Machine-learning estimates, not calculations

Q: What does ML-r2SCAN+rVV10 give for P63/mmc Zn(0001) on P-3m1 CaZn2As2(0001) (remark: this method failed a lab check: work of separation)?
A: The work of interfacial separation is 0.87 J m-2.

Q: What does ML-r2SCAN+rVV10 give for the MnPd(110)/Cr3C2(001) interface?
A: The work of interfacial separation is 3.78 J m-2.

Task: estimate the ML-r2SCAN+rVV10 result for Ba(110) in contact with CaF2(110) (remark: this method failed a lab check: a work of adhesion's change between two substrates).
Answer: work of separation (WoS) 0.44 J m-2

Q: What does ML-r2SCAN+rVV10 give for Hf(0001) in contact with Pt-terminated PtCoO2(0001) (remark: this method has passed no lab check, and failed one on pairs that react)?
A: The work of separation (WoS) is 7.19 J m-2.

Q: What does ML-r2SCAN+rVV10 give for the Nb(100)/HfRu(100) interface?
A: The work of interfacial separation is 6.61 J m-2.

Task: estimate the ML-r2SCAN+rVV10 result for P-62m TaN(11-20) on Pnma SrCaSi(100) (remark: this method failed a lab check: work of separation).
Answer: work of interfacial separation 1.52 J m-2

Q: What does ML-r2SCAN+rVV10 give for the HoTe(100)/LaOCl(001) interface (remark: this method failed a lab check: work of separation)?
A: The work of interfacial separation is 0.64 J m-2.

Q: What does ML-r2SCAN+rVV10 give for the RuB2(110)/Si3Ge(112) [diamond structure (110)] interface (remark: this method failed a lab check: work of separation)?
A: The work of interfacial separation is 3.06 J m-2.

Task: estimate the ML-r2SCAN+rVV10 result for the ThCu2P2(0001)/hexagonal CdS(10-10) interface.
Answer: work of interfacial separation 0.94 J m-2

Task: estimate the ML-r2SCAN+rVV10 result for the GaP(110)/NaCl(110) interface.
Answer: work of interfacial separation 0.73 J m-2

Q: What does ML-r2SCAN+rVV10 give for the PdHg(110)/cubic ZnS(110) interface (remark: this method failed a lab check: work of separation)?
A: The work of interfacial separation is 0.69 J m-2.

Task: estimate the ML-r2SCAN+rVV10 result for the SrCO3(101)/Ge2Sb2Te5(0001) interface.
Answer: work of interfacial separation 0.24 J m-2

Task: estimate the ML-r2SCAN+rVV10 result for the Ta4N5(100)/PdSi(101) interface.
Answer: work of interfacial separation 2.19 J m-2

Task: estimate the ML-r2SCAN+rVV10 result for Pt3Sn(111) in contact with PbWO4(001) (remark: this method failed a lab check: a work of adhesion's change between two substrates).
Answer: work of separation (WoS) 0.71 J m-2

Task: estimate the ML-r2SCAN+rVV10 result for Pm-3m RuAl(110) on Pnma BaH2(001) (remark: this method failed a lab check: work of separation).
Answer: work of interfacial separation 1.37 J m-2

Q: What does ML-r2SCAN+rVV10 give for Ce(001) in contact with O-terminated PtCoO2(0001) (remark: this method has passed no lab check, and failed one on pairs that react)?
A: The work of separation (WoS) is 5.24 J m-2.

Task: estimate the ML-r2SCAN+rVV10 result for the Ag3Sn(001)/WSi2(001) interface.
Answer: work of interfacial separation 1.83 J m-2

Task: estimate the ML-r2SCAN+rVV10 result for P63/mmc Dy(10-10) on I4/mcm RbN3(112) (remark: this method failed a lab check: work of separation).
Answer: work of interfacial separation 1.34 J m-2

Q: What does ML-r2SCAN+rVV10 give for the Hf3AlN(001)/SnSe(100) [Pnma] interface (remark: this method failed a lab check: work of separation)?
A: The work of interfacial separation is 1.73 J m-2.

Task: estimate the ML-r2SCAN+rVV10 result for the Po(100)/FeCo(110) interface.
Answer: work of interfacial separation 2.09 J m-2

Q: What does ML-r2SCAN+rVV10 give for the B(01-12)/TbN(100) interface?
A: The work of interfacial separation is 3.39 J m-2.

Task: estimate the ML-r2SCAN+rVV10 result for P6222 NbSi2(10-10) on R-3 Pd20Te7(01-12).
Answer: work of interfacial separation 3.21 J m-2

Task: estimate the ML-r2SCAN+rVV10 result for Fm-3m Rh2P(111) on P6222 TaGe2(10-10).
Answer: work of interfacial separation 3.16 J m-2

Task: estimate the ML-r2SCAN+rVV10 result for La(001) in contact with NiGe(111) (remark: this method has passed no lab check, and failed one on pairs that react).
Answer: work of separation (WoS) 2.73 J m-2